Values estimated by a neural network for possibly hypothetical materials (not calculations):

Q: What does ML-HSE06 with spin–orbit coupling give for the InGaAs (In fraction 0.6875)/In0.5Al0.5As0.5Sb0.5 interface (substrate: InAs(001)) (remark: this method failed a lab check)?
A: The band offset VBM(In0.6875Ga0.3125As) − VBM(In0.5Al0.5As0.5Sb0.5) is -0.03 eV.

Q: What does ML-r2SCAN+rVV10 with HSE06 band edges give for R-3m Sr3P2O8(0001) on Pn-3m Cu2O(111)?
A: The band offset VBM(Sr3P2O8) − VBM(Cu2O) is -2.45 eV.

Task: estimate the ML-r2SCAN meta-GGA result for the crystalline Mo3Ti/a-Al2O3 interface (remark: a learned potential made the glass; this method failed a lab check).
Answer: effective gate work function φ_m,eff 4.15 eV

Q: What does ML-r2SCAN+rVV10 give for Re(0001) on Nb-ended Nb2AlC(0001) (211 MAX structure) (remark: this method failed a lab check)?
A: The work of interfacial separation per unit area is 5.61 J m⁻².

Q: What does ML-r2SCAN+rVV10 give for the half-Heusler TmNiSb(100)/hexagonal Mg(0001) interface (remark: this method failed a lab check)?
A: The interface separation energy is 1.75 J m⁻².

Task: estimate the ML-r2SCAN meta-GGA result for tetragonal LaPt2P2 (space group I4/mmm).
Answer: unscreened plasma frequency 4.26 eV

Task: estimate the ML-DFT (PBEsol) result for the (110) surface of monoclinic LaAl3Tc7Ru7 (space group P21/m).
Answer: surface energy γ 2.41 J m⁻²

Task: estimate the ML-r2SCAN meta-GGA result for monoclinic CdIrO3 (space group C2/c).
Answer: unscreened plasma frequency 1.35 eV

Q: What does ML-r2SCAN+rVV10 give for amorphous GeSeS (atomic ratio Ge:Se:S = 46:17:37) (remark: a learned potential made the glass)?
A: The formation energy per atom (E_form) is -0.17 eV per atom.

Q: What does ML-r2SCAN+rVV10 give for amorphous AgTe (atomic ratio Ag:Te = 29:71) (remark: a learned potential made the glass)?
A: The gravimetric density is 6.84 g/cm³.

Task: estimate the ML-r2SCAN meta-GGA result for rhombohedral Ba3Li4Fe6Bi3SbS20 (space group R-3m).
Answer: estimated electronic band gap 0.71 eV

Q: What does ML-r2SCAN meta-GGA give for amorphous Ti–Al–Si–O (23.1 at.% Ti, 6.5 at.% Al, 4.8 at.% Si and 65.6 at.% O) (remark: a learned potential made the glass)?
A: The formation energy per atom (ΔE_f) is -2.92 eV per atom.

Task: estimate the ML-r2SCAN, averaged at 300 K, over all directions result for cubic Ba2Y2S5 (space group Fm-3c).
Answer: avg. m_h* 1.00 m_e

Task: estimate the ML-r2SCAN+rVV10 result for tetragonal CsTlAt4 (space group I4mm).
Answer: estimated electronic band gap 1.15 eV

Task: estimate the ML-r2SCAN+rVV10 result for C12H36O2MoP4 (space group I-42m).
Answer: estimated electronic band gap 1.88 eV

Q: What does ML-r2SCAN meta-GGA give for orthorhombic ScTa3Ti3As2 (space group Pnnm)?
A: The ΔH_f is -0.59 eV per atom.

Q: What does ML-r2SCAN with HSE06 band edges give for S_Ga in tetragonal copper thiogallate (CuGaS2) (space group P-4m2) (at the chemical potential limit most favorable to the defect) (remark: further charges may be stable)?
A: The formation energy (E_F = E_g/2) is 2.09 eV.

Q: What does ML-HSE06 with spin–orbit coupling give for the GaSb/In0.75Al0.25As0.5P0.5 interface (substrate: In0.75Al0.25As(001)) (remark: this method failed a lab check)?
A: The band offset CBM(In0.75Al0.25As0.5P0.5) − CBM(GaSb) is -0.46 eV.

Q: What does ML-r2SCAN meta-GGA give for the (001) surface of orthorhombic NaAgWO4 (space group Imma)?
A: The IP is 6.05 eV.

Task: estimate the ML-r2SCAN meta-GGA result for triclinic C6H16O4SSn (space group P-1).
Answer: conduction-band effective mass 1.92 m_e

Q: What does ML-r2SCAN+rVV10 give for amorphous Hf–Sr–Pb–O (17.7 at.% Hf, 12.8 at.% Sr, 10.7 at.% Pb and 58.8 at.% O) (remark: a learned potential made the glass)?
A: The gravimetric density is 7.64 g/cm³.

Task: estimate the ML-r2SCAN+rVV10 with HSE06 band edges result for tetragonal Ta2B(101) deposited on cubic InAs(111)A (remark: this method failed a lab check).
Answer: barrier height Φ_Bn -0.21 eV

Q: What does ML-r2SCAN meta-GGA give for amorphous WAlNi (atomic ratio W:Al:Ni = 65:28:7) (remark: a learned potential made the glass)?
A: The formation energy per atom (E_form) is 0.20 eV per atom.

Q: What does an ML model of a dielectric-dependent hybrid with spin–orbit coupling give for the BaHf0.75Ti0.25O3/YInO3 interface (substrate: GdScO3(001)) (remark: this method failed a lab check)?
A: The band offset VBM(BaHf0.75Ti0.25O3) − VBM(YInO3) is -0.35 eV.